Approximate values: calculated results with some random noise added.

In this work, the change in electron barrier height (ΔΦB,n) for Si0.5Ge0.5 contacted by amorphous Ti0.50(Si,Ge)0.50 (sample 3) with B in place of Ge at site 3 of plane 3 (neighboring atoms: 2 Ge, 2 Si) at the approximate r2SCAN (VASP, relaxed) level is 0.44 eV.
The approximate HSE06 hybrid DFT prediction for the binding energy Eb (neutral pair from neutral constituents, positive if bound) of the Y-Ba pair (Y_Hf–Ba_Hf) in monoclinic hafnia (remark: Ba_Hf–Y_Hf(0) has rearranged away from the named sites; the host may rearrange around Ba_Hf–Y_Hf(0); the host may rearrange around Ba_Hf(0)) is 0.92 eV.
Applied to Ge migration by the vacancy mechanism in Nb (Im-3m, bcc, on Nb's site, paired with a vacancy of Nb), approximate r2SCAN meta-GGA gives the Eb (solute–vacancy, positive = attractive) as 0.51 eV.
Result for Co_i diffusion in zincblende aluminum arsenide (F-43m, +1 charge state, unpaired electrons: 2), approximate r2SCAN meta-GGA level, 3D migration barrier: 1.3 eV.
For the O-F pair (O_i–F_i) in 4H-silicon carbide, the binding energy Eb (neutral pair from neutral constituents, positive if bound) expected from approximate HSE06 hybrid DFT is about 2.12 eV.
The binding energy Eb (neutral pair from neutral constituents, positive if bound) obtained with approximate HSE06 hybrid DFT for the F-Sc pair (F_i–Sc_Zr) in monoclinic zirconium dioxide (P2_1/c) (remark: Sc_Zr–F_i(0) can rearrange into a lower defect; the host may rearrange around Sc_Zr–F_i(0); Sc_Zr–F_i can rearrange into a lower defect; the host may rearrange around F_i(0); F_i can rearrange into a lower defect) is 0.94 eV.
Within the approximate r2SCAN+rVV10 with HSE06 band edges approximation, the barrier height for electrons going from SbI3 to PbI2 for PbI2 on SbI3 takes the value -0.4 eV.
Approximate HSE06 hybrid DFT puts the binding energy Eb (neutral pair from neutral constituents, positive if bound) for the vacancy-Li pair (Va_Mg–Li_Mg) in rocksalt magnesia at 0.47 eV.
In this work, the Schottky barrier height for holes for the TaS2–1L-GeS interface (remark: this method failed a lab check: a barrier's change between two contacts, against spectra) at the approximate r2SCAN+rVV10 with HSE06 band edges level is about 0.16 eV.
